Predictions of a model fitted to DFT for materials that may not exist:

- tetragonal PbPo2 (112) surface (I4/mcm, #140): ML-r2SCAN+rVV10 work function 4.23 eV
- rhombohedral Nb21Al2Fe6Rh3 (11-23) surface (R-3m, #166): ML-r²SCAN work function 3.97 eV